# Machine-learning estimates for known or invented materials (not simulated directly)

crystal & space group & system & functional & remark & result \\
\hline
Ca₃BeO & Pm3̄m & - & ML-r2SCAN meta-GGA & - & room-temperature resistivity 25.1 uOhm cm \\
amorphous Ni45B43Ga12 & - & - & ML-r2SCAN meta-GGA & a learned potential made the glass & mass density (ρ) 7.10 g/cm^3 \\
Zn3AsRu3W21 & P-31m & (3-1-21) surface & ML-r2SCAN meta-GGA & - & E_surf 3.03 J/m^2 \\
Ti₁₅Mn₉Ir₅Rh & Amm2 & - & ML-r2SCAN meta-GGA & - & formation energy per atom -0.50 eV per atom \\
AmNp2Ti6O13 & P4/m & - & ML-r2SCAN meta-GGA & - & predicted electronic band gap 0.00 eV \\
W₂MoSe₆ & P6̄m2 & V(W) & ML-DD-RSH-CAM & further charges may be stable & (0/-1) charge transition level above the VBM 0.57 eV \\
AlAs₀.₇₅Sb₀.₂₅/Al₀.₅₆₂₅Ga₀.₄₃₇₅As heterojunction, (001) orientation, at the in-plane lattice constant of GaAs & - & - & ML-HSE06 with spin–orbit coupling & this method failed a lab check & CBM of Al₀.₅₆₂₅Ga₀.₄₃₇₅As relative to AlAs₀.₇₅Sb₀.₂₅ 0.31 eV \\
Bi(0001)/GaTe monolayer junction & - & - & ML-r2SCAN+rVV10 with HSE06 band edges & this method failed a lab check & electron Schottky barrier 0.44 eV \\
CdS & F-43m & Cd and S on each other's sites, charge: 0 & ML-r2SCAN+rVV10 & - & energy required to interchange two atoms on nearby lattice sites 6.21 eV \\
SmRhBi & Pnma & (001) surface & ML-RPBE & - & H adsorption energy (RPBE) -0.42 eV \\
C₇H₁₆B₉N & Cc & - & ML-r2SCAN+rVV10 & - & predicted electronic band gap 3.90 eV \\
K2NiTe2 & Immm & - & ML-r2SCAN+rVV10 & - & hole eff. mass 1.19 m₀ \\
aluminum tetraoxycarbide & Cmc2₁ & - & ML-GW (G₀W₀@r2SCAN) & - & predicted electronic band gap 6.35 eV \\
Li₇VAs₄ & C2/c & - & ML-r2SCAN and r2SCAN+rVV10 & - & εs 16.0 \\
amorphous Ta49Se48Ge3 oxide & - & - & ML-r2SCAN+rVV10 & a learned potential made the glass & energy of formation -2.14 eV per atom \\
Rb₃Th₃Se₆F₅ & P2₁/m & F diffusing interstitially, ion charge: -1, path: the easiest & ML-HSE06 on a learned potential's paths & - & migration energy ΔEm 0.53 eV \\
Zn₉Si₂NiAg₆ & I4mm & - & ML-r2SCAN meta-GGA & - & room-temperature resistivity 13.2 uOhm cm \\
strontium gallium tantalate & I4/m & Li(Sr), in the growth that favours it most & ML-r2SCAN with HSE06 band edges & further charges may be stable & formation energy for EF in the middle of the band gap 0.43 eV \\
Sr₃LaPt₈ & R3̄m & - & ML-r2SCAN meta-GGA & - & K0 131 GPa \\
AgInHfS₄ & Imma & - & ML-r2SCAN+rVV10 & - & electron effective mass 0.33 m₀ \\
P63/mmc Ti(10-11) on P3221 SiO2(10-11), fit 3 & - & - & ML-r2SCAN+rVV10 & this method failed a lab check & interface separation energy 3.38 J/m^2 \\
Ag₃Sn(100) with a Pt₂Si(101) overlayer & - & - & ML-r2SCAN+rVV10 & this method failed a lab check & interface separation energy 2.10 J/m^2 \\
Li₄MoO₅ & P1̄ & Oᵢ & ML-HSE06 hybrid DFT & further charges may be stable & (+1/0) charge transition level above the VBM 1.77 eV \\
Ca₃Cd₂InAgPbS₈ & Pmn2₁ & - & ML-r2SCAN meta-GGA & - & K0 56 GPa \\